Machine-learning estimates, not calculations

Task: estimate the estimated r2SCAN result for Zn migration by the interstitial mechanism in ZrO2 in P42/nmc (tetragonal, charge +2).
Answer: migration barrier 1.71 eV

Task: estimate the surrogate DFT-r2SCAN result for interstitial vanadium diffusion in rhombohedral yttrium oxyfluoride in R-3m (charge state +1).
Answer: migration barrier 1.99 eV

Q: What does surrogate DFT (r2SCAN) give for diffusion of interstitial vanadium in fluorite-type calcium fluoride (charge state +2)?
A: The migration barrier is 2.25 eV.

Q: What does estimated r2SCAN give for Pd migration by the interstitial mechanism in ZnS in F-43m (zinc-blende, charge 0)?
A: The kinetic barrier to long-range diffusion is 0.57 eV.

Q: What does ML-predicted r2SCAN give for the +2 state of interstitial Ba in In0.5Ga0.5As, with In and Ga in alternate (001) planes (the real alloy is mostly random)?
A: The migration barrier is 1.21 eV.

Q: What does ML-predicted r2SCAN give for molybdenum migration by the interstitial mechanism in SnO2 in P42/mnm (rutile, charge +2)?
A: The migration enthalpy is 1.12 eV.

Task: estimate the ML-estimated r2SCAN result for Se(Co) diffusing via V(Co) in fluorite-type CoSi2.
Answer: rate-limiting migration barrier 3.18 eV

Q: What does ML-estimated r2SCAN give for I on N moving with a neighbouring V_N [-1] in BN in F-43m (zinc-blende)?
A: The migration barrier is 7.67 eV.

Q: What does ML-HSE06 give for the In_Si-V_Si pair in charge state +3 in SiC (3C)?
A: The long-range migration barrier is 6.46 eV.

Task: estimate the surrogate r2SCAN result for Pt in interstitial configuration in charge state 0 in rutile GeO2.
Answer: rate-limiting migration barrier 0.73 eV

Task: estimate the ML-HSE06 result for the interstitial Co atom, q = +1 in LiTaO3 in R3c (rhombohedral).
Answer: migration enthalpy 1.2 eV

Q: What does ML-r2SCAN give for the +1 state of diffusing Ni interstitials in InP in F-43m (zinc-blende)?
A: The migration barrier is 0.59 eV.

Q: What does ML-predicted r2SCAN give for Ga(i) carrying total charge +1 in ZrSiO4 in I41/amd (zircon-type)?
A: The migration energy is 0.18 eV.

Task: estimate the ML-r2SCAN result for Fe on interstitial sites in charge state 0 in HfO2 (polar orthorhombic).
Answer: rate-limiting migration barrier 1.55 eV

Task: estimate the surrogate r2SCAN result for vacancy-assisted Sn on Nb sites (with V_Nb) in Nb (bcc).
Answer: rate-limiting migration barrier 1.06 eV

Task: estimate the ML-estimated HSE06 result for Ca in interstitial configuration carrying total charge +2 in GaP (zinc-blende).
Answer: energy barrier for diffusion (excluding formation) 1.47 eV

Q: What does ML-estimated r2SCAN give for Pd interstitial [+2] in C (diamond-cubic)?
A: The kinetic barrier to long-range diffusion is 3.31 eV.

Task: estimate the estimated r2SCAN result for F_Cu–V_Cu pair in fcc Cu.
Answer: rate-limiting migration barrier 0.67 eV

Q: What does estimated HSE give for interstitial vanadium diffusion in ordered crystalline indium gallium zinc oxide (4+ charge state)?
A: The migration barrier is 1.4 eV.

Task: estimate the ML-estimated r2SCAN result for Ge on the Mg site paired with a Mg vacancy [-2] in rock-salt MgO.
Answer: migration barrier 2.18 eV

Q: What does ML-predicted HSE06 give for Ti interstitial, q = 0 in Ge in Fd-3m (diamond-cubic)?
A: The migration barrier is 1.22 eV.

Q: What does ML-estimated r2SCAN give for substitutional Zr on the Al sublattice diffusing with a Al vacancy in the -2 charge state in zinc-blende AlAs?
A: The migration barrier is 1.98 eV.

Task: estimate the ML-HSE06 result for the +2 state of interstitial Sr in α-quartz SiO2.
Answer: migration enthalpy 0.4 eV

Q: What does ML-predicted r2SCAN give for migration of interstitial tin in CdTe in F-43m (zinc-blende, charge +2)?
A: The migration energy is 0.89 eV.